Estimates, from a fitted model

Columns: ML-estimated index of refraction; ML-estimated volume per atom [Å³]; ML-estimated energy gap [eV]; ML-estimated highest phonon frequency [cm⁻¹]; ML-estimated melting point [K]
Mn2H8Se3N2O12: 1.7 10.79 3.71 2300 654
HIn(SiO₃)₂: 1.7 11.41 5.48 1900 1461
Sr₃Sn₂O₅F₄: 1.7 13.89 4.46 730 1745
Sr2CdSb2: 3.6 33.1 0.90 170 1289
KGdSe2 (R-3m): 2.4 29.4 3.10 180 1684
Cd₃(FeO₃)₂: 2.4 12.18 1.99 600 1524
ZrCdSi2O7: 1.8 12.25 5.86 1100 1894
KAlTiS₄ (potassium aluminum titanium sulfide): 2.2 24.7 2.05 520 1108
SrCa₃Zn₂W₂O₁₂: 2.1 12.00 3.59 840 1857
Li₂CdGe₆Te₄Se₅: 3.7 25.2 1.05 310 852
TlGdSe₂ (thallium gadolinium selenide): 2.9 29.0 1.61 160 1531
Rb6Y2Si2Pt3F32: 1.5 15.53 3.31 730 772
Sr₄As₂WO₁₂: 1.8 14.19 3.94 980 1614
Ho0.06Gd0.94Fe2BiO6: 2.5 12.11 1.95 660 1588
Na3VPCO7: 1.6 12.00 2.71 1500 1105
ZnH4Sn2(BrO2)2: 1.9 15.99 3.47 2400 633
TlHgC3F6: 1.6 15.78 3.98 1300 458
CdPtO3: 2.7 11.66 1.77 610 1471
Rb₂MgF₄ (rubidium magnesium fluoride): 1.4 16.46 10.08 440 1115
Na₆Se₂ClO₈F: 1.5 15.12 5.19 950 986
Tl₂PbBr₆ (thallium lead bromide): 2.3 32.8 2.23 180 629
Zr₂Tl₂Mo₂O₉ (zirconium thallium molybdenum oxide): 2.3 14.62 1.88 800 1562
Sr3Sn2B6O16: 1.7 11.54 4.83 1400 1682
Sr3N2 (Ia-3): 2.6 23.0 1.02 430 1529